Estimates, from a fitted model

# ML-estimated formation enthalpy per atom [eV per atom]; ML-estimated bulk modulus [GPa]; ML-estimated highest phonon frequency ω_max [cm⁻¹]; ML-estimated mean atomic volume [Å^3]
selenium tetrafluoride (SeF4) (No. 15) | -1.68 11.2 753 15.58
C2/m Ge9Ni13 | -0.32 161 314 12.67
divanadium phosphide (V2P) | -0.80 194 459 12.81
ErScS3 | -2.26 81 357 21.0
Sc2Yb | -0.06 37.4 198 29.5
Cs5Tl2FeI8Br5 | -1.19 12.1 187 41.9
CdSiSnO5 | -2.27 124 1000 12.21
Sr5Zn7N8 | -0.50 98 561 15.35
Ta2Rh3Se10 | -0.66 47.3 285 20.8
Nb3P2 | -0.94 206 446 15.65
Mg2Ir | -0.36 92 324 17.18
TiGeRh2 | -0.84 208 248 13.99
SbCl | -0.55 17.2 233 30.1
CaHgO2 | -1.95 72 679 16.65
Mg5Ga3 | -0.17 49.7 285 19.94
PrNO4 (No. 62) | -1.79 73 1345 12.94
Ca9Sn3N2 | -0.88 50.0 339 25.7
lutetium bromide (LuBr3) | -2.12 17.7 209 33.2
Si4PbO9 | -2.82 73 1181 12.87
barium gallate (BaGa2O4) | -2.59 82 808 15.55
Zn9CuSe4S6 | -0.90 70 329 20.5
CdBr (No. 216) | -0.78 21.3 166 30.2
AgZrSN (No. 15) | -1.15 108 574 16.34
Ca0.41Sm1.59CoO4 | -2.97 152 680 12.46
NbYF8 | -3.65 33.4 750 14.05
CaCsO3 | -1.89 50 817 17.61
Co11Rh19 | 0.01 231 236 12.94
Rh2Se3 (No. 60) | -0.46 122 280 17.84
Tb4MgGa2S2O8 | -3.10 133 700 14.23
Bi2Os | 0.20 94 172 24.4
BaYb2O4 | -3.55 119 596 15.02
LaCo0.9B0.1O2.992 | -2.65 151 765 11.23